Estimated by a model fitted to DFT

The (Ni_Zn–Cr_i) defect complex in zinc-blende ZnTe was studied in ML-estimated HSE06 hybrid DFT, where its binding energy (positive if they attract) (between neutral defects) equals 0.49 eV.

Within ML-r2SCAN meta-GGA, Sc interstitial migration in Si2N2O in Cmc21, orthorhombic (orthorhombic, q = +1) is found to have a migration barrier of 0.83 eV.

Within ML-predicted HSE06 hybrid DFT, the (Ca_Ge–Va_O) defect complex in alpha-quartz GeO2 (remark: shallow levels aren't counted) is found to have a transition level above valence band (+1/0) of 1.8 eV.

Within estimated r2SCAN meta-GGA, As interstitial migration in C in Fd-3m, cubic (diamond-cubic, q = -1) is found to have a migration barrier of 4.53 eV.

Within surrogate HSE06 hybrid DFT, a defect pair of a vanadium dopant on a C site and the Co interstitial in 4H-SiC in P63mc, hexagonal is found to have a binding energy (positive if they attract) (between neutral defects) of 1.33 eV.

Within ML-estimated HSE06 hybrid DFT, the (Nb_Al–Ti_Al) defect complex in w-AlN is found to have a binding energy (positive if they attract) (Nb_Al(0) + Ti_Al(0) → Nb_Al–Ti_Al(0)) of 0.63 eV.

Within estimated HSE06 hybrid DFT, the (N_O–P_O) defect complex in θ-Al2O3 in C2/m, monoclinic is found to have a binding energy (positive if they attract) (N_O(-1) + P_O(-1) → N_O–P_O(-2)) of -0.39 eV.

The (Sr_Si–Cu_i) defect complex in alpha-quartz SiO2 in P3221, trigonal was studied in ML-HSE06 hybrid DFT (remark: shallow levels aren't counted), where its transition level above valence band (+1/0) equals 2.39 eV.

Within ML-predicted HSE06 hybrid DFT, Bi interstitial migration in HfO2 in P21/c, monoclinic (monoclinic, q = +1) is found to have a migration barrier of 2.13 eV.

The (Re_Cd–Li_i) defect complex in zinc-blende CdTe was studied in ML-predicted HSE06 hybrid DFT (remark: shallow levels aren't counted), where its transition level above valence band (+1/0) equals 1.45 eV.

Pd migration by the interstitial mechanism in LaAlO3 in R-3c (rhombohedral, charge +1) was studied in estimated r2SCAN meta-GGA, where its migration barrier equals 1.8 eV.

Sr on Ga's site next to a vacancy of Ga in zinc-blende GaP in F-43m was studied in ML-predicted HSE06 hybrid DFT, where its binding energy (positive if they attract) (Sr_Ga(-1) + v_Ga(0) → Sr_Ga–v_Ga(-1)) equals 1.15 eV.

Within ML-estimated HSE06 hybrid DFT, the (Mg_Zr–Be_i) defect complex in baddeleyite (ZrO2) (remark: shallow levels aren't counted) is found to have a transition level above valence band (0/-2) of 4.85 eV.

Within ML-estimated r2SCAN meta-GGA, diffusion of the S_O-Va_O complex in Al5Y3O12 in Ia-3d, cubic (garnet, q = +2) is found to have a migration barrier of 1.73 eV.

The (Bi_Si–Mg_Si) defect complex in zinc-blende SiGe (atomically ordered alloy) was studied in estimated HSE06 hybrid DFT (remark: shallow levels aren't counted), where its transition level above valence band (0/-1) equals 0.11 eV.

Within surrogate HSE06 hybrid DFT, the (Sb_Mg–K_i) defect complex in rock-salt MgO is found to have a binding energy (positive if they attract) (Fermi level at the valence band's top) of -1.16 eV.